Within ML-r²SCAN, Ni$_5$Pd$_{35}$Rh$_{12}$Zr$_8$ (P$\bar{1}$, #2) is found to have a Fermi-level density of states of 0.658 per eV per atom.
Rb3NaSbAs3S8 (Cc) was studied in ML-DD-r2SCANH with spin-orbit coupling, where its excess of the smallest direct bandgap over the fundamental bandgap at the DD-r2SCANH level equals 0.039 eV.
Within ML-r2SCAN+rVV10 and r2SCAN, GaSe$_3$TeYZn (P1, #1) is found to have a binding energy of the electron polaron of 27 meV.
GeIn$_4$Sb$_2$Te (I$\bar{4}$2m, #121) was studied in ML-r2SCAN+rVV10 and r2SCAN, where its max. shear d coefficient equals 4.8 pC/N.
Cu2MnSn (Fm-3m) was studied in ML-r²SCAN, where its L* value equals 79.3.
Within ML-r²SCAN, triclinic Rb4Ti2NH2OF15 (P1, #1) (temp. 300 K) is found to have a percent of heat-carrying phonon scattering due to four-phonon processes of 22.1.
YCl3 (Pnma) (at 300 K) was studied in ML-r²SCAN, where its phonon frequency at which cumulative κ$_{lat}$ reaches 90% of the total equals 139 cm⁻¹.
CaNPt (P4$_2$/mmc, #131) was studied in ML-r²SCAN (remark: probably metallic, and in good metals electrons carry most of the heat), where its minimum lattice thermal conductivity equals 0.83 W/(m K).